# Learned estimates of DFT results (not calculations)

When Al on the Sn site in Mg1 O5 Sn2 (Cmcm) is calculated with ML-r²SCAN with HSE06 band edges (remark: further charges may be stable), the ε(+1/0) − E_v is 1.03 eV. We ran ML-HSE06 on P on the Si site in Se2 Si1 (Ibam) (remark: further charges may be stable) and found that its ε(+1/0) − E_v is 1.38 eV. We ran ML-r²SCAN with HSE06 band edges on Sm on the C site in C1 Cu1 N1 S1 (R3m) (remark: further charges may be stable; 4f levels left out) and found that its ε(+1/0) − E_v is 0.71 eV. We ran ML-r²SCAN+rVV10 with HSE06 band edges on Gd on the Hg site in As4 Hg1 In4 Se1 (R3m) (remark: further charges may be stable; 4f levels left out) and found that its ε(+1/0) − E_v is 0.28 eV. We ran ML-HSE06 on P on the Se site in Ag1 Al1 Se2 (I4̄2d) (remark: further charges may be stable) and found that its ε(+1/0) − E_v is 0.05 eV. When a Te antisite on the Sn site in Sn1 Te1 (R3m) is calculated with ML-r²SCAN+rVV10 with HSE06 band edges (remark: further charges may be stable), the ε(+1/0) − E_v is 0.07 eV. When a vacancy on the Se sublattice in As1 Cd1 Se1 Y1 (C2/m) is calculated with ML-HSE06 (remark: further charges may be stable), the ε(+1/0) − E_v is 0.73 eV. When O on the S site in Hf1 S3 (P2₁/m) is calculated with ML-DD-RSH-CAM (remark: further charges may be stable), the ε(+1/0) − E_v is 0.30 eV. When a vacancy on the S sublattice in Ca1 S1 Sb2 Sr3 (Immm) is calculated with ML-HSE06 (remark: further charges may be stable), the ε(+1/0) − E_v is 1.11 eV. We ran ML-HSE06 on Cl on the O site in Ag10 O13 Si4 (P1̄) (remark: further charges may be stable) and found that its ε(+1/0) − E_v is 1.55 eV. We ran ML-DD-RSH-CAM on a Na antisite on the Be site in Be1 Na4 P2 (R3̄m) (remark: further charges may be stable) and found that its ε(+1/0) − E_v is 1.10 eV. When Sn on As's site in LaAs2 (P21/c) is calculated with ML-r²SCAN+rVV10 with HSE06 band edges (remark: further charges may be stable), the ε(+1/0) − E_v is 0.03 eV. We ran ML-HSE06 on Sb on the Ge site in Cu2 Ge1 Mg1 Te4 (I4̄2m) (remark: further charges may be stable) and found that its ε(+1/0) − E_v is 0.50 eV. We ran ML-DD-RSH-CAM on a Si antisite on the Be site in As4 Be2 Ge1 Si1 (I4̄) (remark: further charges may be stable) and found that its ε(+1/0) − E_v is 1.28 eV. When Cl on the O site in Bi8 Mo3 O24 W1 (P1̄) is calculated with ML-r²SCAN with HSE06 band edges (remark: further charges may be stable), the ε(+1/0) − E_v is 2.59 eV. We ran ML-HSE06 on Dy on Sr's site in Sr3SbN (P63/mmc) (remark: further charges may be stable; 4f levels left out) and found that its ε(+1/0) − E_v is 1.48 eV. We ran ML-r²SCAN with HSE06 band edges on Zr on B's site in Sr6ScAl(BO3)6 (R-3) (remark: further charges may be stable) and found that its ε(+1/0) − E_v is 4.85 eV. We ran ML-HSE06 on a Si antisite on the S site in olivine-type Ca₂SiS₄ (remark: further charges may be stable) and found that its ε(+1/0) − E_v is 1.90 eV. We ran ML-r²SCAN with HSE06 band edges on a vacancy on the F sublattice in Cr1 F6 Fr2 K1 (Fm3̄m) (remark: further charges may be stable) and found that its ε(+1/0) − E_v is 3.21 eV. When O on the P site in P14 Sr3 (P2₁/c) is calculated with ML-r²SCAN with HSE06 band edges (remark: further charges may be stable), the ε(+1/0) − E_v is 1.54 eV. We ran ML-r²SCAN with HSE06 band edges on a H interstitial defect in Ni1 Ru1 Sn2 V2 (I4̄2d) (remark: further charges may be stable) and found that its ε(+1/0) − E_v is 0.66 eV. We ran ML-HSE06 on N on the O site in B6 O18 Sr7 Zr1 (R3̄) (remark: further charges may be stable) and found that its ε(+1/0) − E_v is 0.63 eV. When a Cl antisite on the O site in Bi1 Cl1 Mo1 O4 (C2/m) is calculated with ML-HSE06 (remark: further charges may be stable), the ε(+1/0) − E_v is 2.59 eV. When Al on Zn's site in ZnBe2Se3 (Cc) is calculated with ML-r²SCAN with HSE06 band edges (remark: further charges may be stable), the ε(+1/0) − E_v is 3.26 eV. When C on the N site in Li1 Mg2 N4 Sc1 Sr2 (P2₁/c) is calculated with ML-r²SCAN with HSE06 band edges (remark: further charges may be stable), the ε(+1/0) − E_v is 0.63 eV. When interstitial O in Ba3 O5 Si1 (P4/nmm) is calculated with ML-DD-RSH-CAM (remark: further charges may be stable), the ε(+1/0) − E_v is 1.44 eV. When a Fe antisite on the Sr site in Fe1 O6 Si2 Sr1 (C2/c) is calculated with ML-HSE06 (remark: further charges may be stable), the ε(+1/0) − E_v is 0.75 eV. When a vacancy on the Ge sublattice in Ca2 Ge1 Mg2 Si1 (P4mm) is calculated with ML-r²SCAN with HSE06 band edges (remark: further charges may be stable), the ε(+1/0) − E_v is 0.45 eV. We ran ML-HSE06 on P on the S site in Rb2 S2 (P6̄2m) (remark: further charges may be stable) and found that its ε(+1/0) − E_v is 0.35 eV. We ran ML-r²SCAN+rVV10 with HSE06 band edges on interstitial Lu in Lu2BeSe4 (Fd-3m) (remark: further charges may be stable) and found that its ε(+1/0) − E_v is 1.43 eV. We ran ML-HSE06 on a vacancy on the O sublattice in C₁₃H₂₀N₂O₅ (Pm) (remark: further charges may be stable) and found that its ε(+1/0) − E_v is 0.80 eV. When a Sb antisite on the Al site in ordered Ga₀.₂₅Al₀.₇₅Sb (P4̄3m) is calculated with ML-HSE06 (remark: further charges may be stable), the ε(+1/0) − E_v is 0.93 eV.